the interface of InAs₀.₇₅P₀.₂₅ with Al₀.₆₂₅Ga₀.₃₇₅As₀.₄₃₇₅Sb₀.₅₆₂₅ (substrate: GaSb(110)) was studied in ML-HSE06 + spin-orbit coupling (remark: this method failed a lab check), where its electron barrier from the first layer into the second equals 0.95 eV.
Within ML-HSE06 + spin-orbit coupling, the interface of GaAs with Zn₀.₆₈₇₅Cd₀.₃₁₂₅S₀.₁₂₅Se₀.₈₇₅ (substrate: GaAs(001)) (remark: this method failed a lab check) is found to have an electron barrier from the first layer into the second of -0.18 eV.
Within ML-r2SCAN with HSE06's shift, amorphous Al57Cu23Ge20 oxide (remark: a learned potential made the glass; this method failed a lab check) is found to have a predicted Tauc gap of 4.24 eV.
a (0001)-oriented Tl₂ZrAs₂O₆ surface (P3̄m1, no. 164) was studied in an ML model of the study of adsorption in HSE06+D4 (starting from r2SCAN+rVV10's structures), where its adsorption energy of CO by HSE06+D4 equals -0.15 eV.
CaCo12B6 (R-3m) was studied in ML-r²SCAN (remark: without LO-TO splitting), where its top optical phonon equals 656 cm-1.
Rh (111)/LaAlO₃ (112̄0) (rhombohedral perovskite structure) was studied in ML-r2SCAN+rVV10 with HSE06 band edges, where its electron barrier equals 2.03 eV.
Within ML-r2SCAN+rVV10 with HSE06 band edges, rhombohedral MoB₂ (101̄4) on a tetragonal PrOI (001) substrate, fit 2 (remark: this method failed a lab check; 4f levels left out) is found to have an electron barrier of 1.48 eV.
Within ML-HSE06, Sr₂In₂O₅ (Pnma, no. 62) is found to have a predicted band gap of 2.47 eV.
Within ML-r2SCAN+U, Mg2GeO4 (Fd-3m) (remark: without LO-TO splitting) is found to have a top optical phonon of 778 cm-1.
a (010)-oriented carbon dioxide surface (P2₁2₁2₁, no. 19) (from the bulk band edges) was studied in ML-r2SCAN+rVV10, where its ionization energy equals 9.58 eV.
Within ML-r²SCAN, NaCaI3 (R-3) is found to have a shear modulus of 7.0 GPa.
Within ML-r²SCAN, a V_Au⁰ center in Rh₂Au (P3̄m1, no. 164) (Au-rich regime) is found to have a defect formation energy of 1.03 eV.
Within ML-r²SCAN, YbCdGa₇Ag₆ (P312, no. 149) is found to have a plasma frequency of 4.79 eV.
P6/mmm NbB2(0001) on I-4 Cu2ZnGeTe4(001) was studied in ML-r2SCAN+rVV10 (remark: this method failed a lab check), where its work of separation equals 3.00 J/m².
Within ML-r2SCAN+rVV10, Cs₄MgBr₆ (R3̄c, no. 167) is found to have a mean electron mass of 0.37 m_e.
Within ML-r²SCAN, BaSrCa₃CoNi (P1, no. 1) is found to have an energy of formation of 0.09 eV/atom.
Within ML-r2SCAN+D3, melt-quenched amorphous gallium-arsenic-selenium-sulfur (9 at.% Ga, 14 at.% As, 38 at.% Se and 39 at.% S) (remark: a learned potential made the glass) is found to have a predicted gap without tail states of 1.55 eV.
Hf6PdPt2 (P21/c) was studied in ML-r²SCAN, where its predicted band gap equals 0.00 eV.
single-layer PtTe₂ in contact with CuZn (110) was studied in ML-r2SCAN+rVV10 with HSE06 band edges (remark: this method failed a lab check), where its electron barrier equals 0.75 eV.
Within ML-GW (G₀W₀@r2SCAN), SrV₂F₁₂ (Fd3̄, no. 203) is found to have a predicted band gap of 7.71 eV.
Within ML-r²SCAN, a (211)-oriented CrCoGe surface (F4̄3m, no. 216) is found to have a surface energy of 1.78 J/m2.
Within ML-r²SCAN, a (101)-oriented Na₂Tc₄O₉ surface (C2/c, no. 15) is found to have a surface energy of 1.18 J/m2.
a (110)-oriented Na₂SnTe₂S surface (Cmc2₁, no. 36) was studied in ML-r2SCAN+rVV10, where its ionization energy equals 5.40 eV.
Within ML-r2SCAN+rVV10, melt-quenched amorphous Si₃₄.₁B₅.₁O₃₁N₂₉.₈ (remark: a learned potential made the glass) is found to have a Young's modulus of 147 GPa.
ZnGa2Te4 (I-4) was studied in ML-r2SCAN+rVV10, where its static permittivity equals 11.5.
Within ML-r2SCAN+rVV10, W (110)/InTaO₄ (1̄11) (wolframite structure) (remark: this method failed a lab check) is found to have a work of separation of 2.19 J/m².
Ru solute in Al at 650 K was studied in ML-r²SCAN, where its free energy of segregation to grain boundaries equals -0.48 eV.
A V_I⁰ center in KDyI₃ (P1, no. 1) (I-rich regime) was studied in ML-r2SCAN+rVV10, where its defect formation energy equals 3.33 eV.
β-Al0.75Ga1.25O3/β-Al1.5In0.5O3 on β-Al0.25Ga1.75O3(001) was studied in an ML model of a dielectric-dependent hybrid + spin-orbit coupling (remark: this method failed a lab check), where its electron barrier from the first layer into the second equals 0.15 eV.
PrPO3 (P21/c) was studied in ML-r²SCAN, where its hole mass equals 2.53 m_e.
Within ML-r²SCAN, Ir₃Ga₂Sn (P6̄m2, no. 187) is found to have a bulk modulus of 190 GPa.
Within ML-r²SCAN, BaIr₁₀ (Cmc2₁, no. 36) (remark: without LO-TO splitting) is found to have a top optical phonon of 246 cm-1.